Machine-learning estimates, not calculations

formula, space group, case, theory, remark, result
aluminum nitride, -, defect pair of Mn incorporated on the Al sublattice and Y incorporated on the Al sublattice (Mn_Al–Y_Al), ML-predicted HSE, shallow levels aren't counted, transition level above valence band (0/-1) 2.44 eV
4H-silicon carbide, P6₃mc, defect pair of Lu incorporated on the Si sublattice and the N interstitial (Lu_Si–Nᵢ), ML-HSE, shallow levels aren't counted, transition level above valence band (+2/+1) 0 eV
α-quartz GeO2, P3121, Zn on Ge's site next to interstitial Na, ML-HSE, shallow levels aren't counted, transition level above valence band (+1/0) 1.27 eV
cubic carbon, Fd-3m, defect pair of a substitutional F atom and a substitutional H atom (F_C–H_C), ML-HSE, shallow levels aren't counted, transition level above valence band (+1/0) 1.6 eV
monoclinic hafnia, -, defect pair of N incorporated on the O sublattice and the Cr interstitial (N_O–Crᵢ), ML-HSE, shallow levels aren't counted, transition level above valence band (+2/+1) 2.47 eV
germanium, -, Cl-vacancy complex (Cl_Ge–V_Ge), surrogate HSE, shallow levels aren't counted, transition level above valence band (+1/0) 0.13 eV
aluminum arsenide, -, defect pair of Ga incorporated on the As sublattice and Te incorporated on the As sublattice (Ga_As–Te_As), ML-estimated HSE, shallow levels aren't counted, transition level above valence band (+1/0) 0.53 eV
c-indium(III) oxide, -, defect pair of Sc incorporated on the In sublattice and the F interstitial (Sc_In–Fᵢ), surrogate HSE, shallow levels aren't counted, transition level above valence band (+1/0) 0.49 eV
beta-silicon nitride, P6₃/m, defect pair of the Si vacancy and the vanadium interstitial, ML-HSE, shallow levels aren't counted, transition level above valence band (0/-1) 2.41 eV
monoclinic gallium(III) oxide, -, defect pair of Cd incorporated on the Ga sublattice and Hf incorporated on the Ga sublattice (Cd_Ga–Hf_Ga), ML-predicted HSE, shallow levels aren't counted, transition level above valence band (+1/0) 0.56 eV
monoclinic zirconium dioxide, -, defect pair of Nb incorporated on the Zr sublattice and the N interstitial (Nb_Zr–Nᵢ), ML-HSE, shallow levels aren't counted, transition level above valence band (+4/+3) 1.2 eV
2H-WS2, P63/mmc, Mg on W's site next to Mo on W's site, surrogate HSE, shallow levels aren't counted, transition level above valence band (-2/-3) 1.03 eV
wurtzite ZnO, P63mc, C on O's site next to interstitial F, ML-estimated HSE, shallow levels aren't counted, transition level above valence band (+3/+2) 1.06 eV
gallium phosphide, -, defect pair of As incorporated on the P sublattice and Re incorporated on the Ga sublattice (As_P–Re_Ga), estimated HSE, shallow levels aren't counted, transition level above valence band (0/-1) 1.9 eV
cubic scandia, Ia-3, defect pair of Al incorporated on the Sc sublattice and Y incorporated on the Sc sublattice (Al_Sc–Y_Sc), ML-HSE, shallow levels aren't counted, transition level above valence band (0/-1) 5.6 eV
orthorhombic disilicon dinitride oxide, Cmc2₁, defect pair of Cl incorporated on the N sublattice and the Li interstitial (Cl_N–Liᵢ), ML-predicted HSE, shallow levels aren't counted, transition level above valence band (-1/-3) 6.56 eV
rutile tin dioxide, P4₂/mnm, defect pair of As incorporated on the O sublattice and C incorporated on the O sublattice (As_O–C_O), estimated HSE, shallow levels aren't counted, transition level above valence band (+3/+1) 1.91 eV
low quartz (silica), -, defect pair of As incorporated on the O sublattice and Nb incorporated on the Si sublattice (As_O–Nb_Si), ML-HSE, shallow levels aren't counted, transition level above valence band (+1/0) 2.59 eV
gallium nitride, -, defect pair of B incorporated on the Ga sublattice and the C interstitial (B_Ga–Cᵢ), estimated HSE, shallow levels aren't counted, transition level above valence band (+2/+1) 1.5 eV
hexagonal La2O3, P-3m1, As on La's site next to Cl on O's site, ML-predicted HSE, shallow levels aren't counted, transition level above valence band (+3/+1) 2.51 eV
monoclinic ordered Hf₀.₅Zr₀.₅O₂, Pc, "defect pair of Ge incorporated on the Hf sublattice and the F interstitial (Ge_Hf–Fᵢ), an ordered alloy", surrogate HSE, shallow levels aren't counted, transition level above valence band (-1/-3) 4.3 eV
cuprite copper(I) oxide, -, defect pair of Al incorporated on the Cu sublattice and Te incorporated on the O sublattice (Al_Cu–Te_O), ML-HSE, shallow levels aren't counted, transition level above valence band (+2/+1) 0.89 eV
cubic yttria, -, defect pair of Cd incorporated on the Y sublattice and Si incorporated on the Y sublattice (Cd_Y–Si_Y), surrogate HSE, shallow levels aren't counted, transition level above valence band (+3/+2) 0.16 eV
cubic boron arsenide, -, defect pair of N incorporated on the As sublattice and the As vacancy (N_As–V_As), estimated HSE, shallow levels aren't counted, transition level above valence band (+1/0) 0.64 eV
silicon, -, defect pair of a substitutional Bi atom and the Fe interstitial (Bi_Si–Feᵢ), ML-HSE, shallow levels aren't counted, transition level above valence band (+2/+1) 0.33 eV
magnesium oxide, -, defect pair of S incorporated on the O sublattice and the Be interstitial (S_O–Beᵢ), ML-predicted HSE, shallow levels aren't counted, transition level above valence band (+2/0) 5.32 eV
gallium arsenide, -, defect pair of Mo incorporated on the Ga sublattice and Mo incorporated on the Ga sublattice (Mo_Ga–Mo_Ga), ML-HSE, shallow levels aren't counted, transition level above valence band (+2/+1) 0.4 eV
rhombohedral LAO, -, defect pair of Li incorporated on the La sublattice and Re incorporated on the La sublattice (Li_La–Re_La), surrogate HSE, shallow levels aren't counted, transition level above valence band (0/-1) 2.83 eV
α-beryllium oxide, -, defect pair of Sc incorporated on the Be sublattice and W incorporated on the Be sublattice (Sc_Be–W_Be), ML-HSE, shallow levels aren't counted, transition level above valence band (0/-1) 7.09 eV
zinc-blende ZnSe, F-43m, Mg on Zn's site next to interstitial Mn, surrogate HSE, shallow levels aren't counted, transition level above valence band (+1/0) 1.91 eV
BN, F-43m, Ge on B's site next to P on B's site, ML-HSE, shallow levels aren't counted, transition level above valence band (+3/+1) 3.38 eV
theta-aluminum oxide, -, defect pair of Na incorporated on the Al sublattice and Y incorporated on the Al sublattice (Na_Al–Y_Al), surrogate HSE, shallow levels aren't counted, transition level above valence band (+1/0) 0.45 eV